Surrogate-model predictions

At the ML-r2SCAN+rVV10 level, Ga(010) on NiSi(210) (MnP structure) (remark: this method has passed no lab check, and failed one on pairs that react) shows an ideal work of separation (W_sep) of 2.2 J/m2.
According to ML-r2SCAN+rVV10, a Pm-3m VRh3(110)/Fdd2 Y3Ge5(011) junction has a separation work of 4.2 J/m2.
According to ML-r2SCAN+rVV10, a Fd-3m LuRh2(110)/I41md TaP(103) junction has a separation work of 3.7 J/m2.
At the ML-r2SCAN+rVV10 level, a Fm-3m NaBr(100)/Fm-3m RbH(110) junction shows a separation work of 0.3 J/m2.
At the ML-r2SCAN+rVV10 level, a P4/mmm CoPt(001)/I4/mcm CuAl2(211) junction shows a separation work of 4.6 J/m2.
According to ML-r2SCAN+rVV10, Pb(111) on CoSi(110) (FeSi structure) (remark: this method has passed no lab check, and failed one on pairs that react) has an ideal work of separation (W_sep) of 1.3 J/m2.
At the ML-r2SCAN+rVV10 level, an I4/mmm VNi3(112)/P42/mnm MgH2(100) junction (remark: this method failed a lab check: work of separation) shows a separation work of 2.6 J/m2.
According to ML-r2SCAN+rVV10, an I-42m Cu2CdSnTe4(101)/C2/m AlNbO4(20-1) junction has a separation work of 0.4 J/m2.
According to ML-r2SCAN+rVV10, a Pnma Cd2GeAs4(001)/Fm-3m SrO(100) junction has a separation work of 0.4 J/m2.
According to ML-r2SCAN+rVV10, Cu(111) on LaPO4(001) (monazite structure) (remark: this method failed a lab check: a work of adhesion's change between two substrates) has an ideal work of separation (W_sep) of 0.7 J/m2.
At the ML-r2SCAN+rVV10 level, a Fm-3m HoTe(100)/P63/mmc Ru2B3(10-10) junction shows a separation work of 2.3 J/m2.
At the ML-r2SCAN+rVV10 level, an Im-3m Fe(110)/Pnma YFeO3(100) junction (remark: this method failed a lab check: work of separation) shows a separation work of 1.8 J/m2.
At the ML-r2SCAN+rVV10 level, a P63/mmc CrSb(10-10)/P63/mmc Tl(10-10) junction shows a separation work of 1 J/m2.
According to ML-r2SCAN+rVV10, a Fm-3m HgPo(100)/I4/mmm K2UO4(001) junction (remark: this method failed a lab check: work of separation) has a separation work of 0.4 J/m2.
At the ML-r2SCAN+rVV10 level, a P63/mmc Zr(10-10)/C2/c GdNbO4(010) junction (remark: this method failed a lab check: work of separation) shows a separation work of 2.1 J/m2.
At the ML-r2SCAN+rVV10 level, Im-3m Li(110) on C2/m AlNbO4(001) (remark: this method failed a lab check: work of separation) shows a separation work of 1.1 J/m2.
According to ML-r2SCAN+rVV10, P63/mmc V2AlC(0001) on I4/mmm Rb2HgO2(101) (remark: this method failed a lab check: work of separation) has a separation work of 2.6 J/m2.
According to ML-r2SCAN+rVV10, a Fd-3m MgCu2(111)/Pnma TiSi(001) junction has a separation work of 2.9 J/m2.
According to ML-r2SCAN+rVV10, an I41/amd Mg2NF(001)/Pm-3m BaSnO3(100) junction has a separation work of 3.2 J/m2.
At the ML-r2SCAN+rVV10 level, Cmcm LaRh(001) on Pnma CaTiO3(010) (remark: this method failed a lab check: work of separation) shows a separation work of 1.8 J/m2.
According to ML-r2SCAN+rVV10, a C2/m Ta2Te3(20-1)/P4/mmm PdHg(101) junction has a separation work of 0.8 J/m2.
At the ML-r2SCAN+rVV10 level, Pa-3 PdAs2(100) on I4/mcm Ba3TiS5(001) (remark: this method failed a lab check: work of separation) shows a separation work of 1 J/m2.
According to ML-r2SCAN+rVV10, an Im-3m V(100)/I4/mmm TiH2(112) junction has a separation work of 3.7 J/m2.
According to ML-r2SCAN+rVV10, a P4/nmm ZrSiS(001)/Pbcn MgNb2O6(110) junction (remark: this method failed a lab check: work of separation) has a separation work of 0.5 J/m2.